compound & space group & theory & estimated VBM–CBM gap [eV] \\
\hline
Fe2Ru2CuGa7 & C2 & ML-r2SCAN & 0.0 \\
AlPtCu$_{2}$Ti$_{4}$ & #166 & ML-r2SCAN & 0.0 \\
VBi$_{2}$LiO$_{6}$ & #2 & ML-r2SCAN+U & 3.0 \\
Pt$_{3}$La & #221 & ML-PBEsol & 0.0 \\
Sc$_{2}$PdCu$_{3}$S$_{6}$ & #12 & ML-r2SCAN & 0.0 \\
C$_{24}$H$_{34}$N$_{4}$NiS$_{4}$ & #2 & ML-r2SCAN+rVV10 & 1.6 \\
Cd2PaPuO8 & Cmmm & ML-r2SCAN & 1.4 \\
Hf$_{5}$N$_{4}$ & #12 & ML-r2SCAN & 0.0 \\
Ta3Mn2Co4W & Immm & ML-r2SCAN & 0.0 \\
TiScP$_{2}$ & #166 & ML-r2SCAN+rVV10 & 0.0 \\
Sn16H28BaN10O10 & P-1 & ML-r2SCAN+rVV10 & 1.9 \\
Sn$_{3}$RhLa$_{4}$ & #25 & ML-r2SCAN & 0.0 \\